Estimates for ideal, clean interfaces

According to surrogate r2SCAN+rVV10, orthorhombic Zr3AlN (001) deposited on cubic Ge (100) (remark: this method failed a lab check: work of separation) has a work of separation per unit area of 2.31 J m⁻².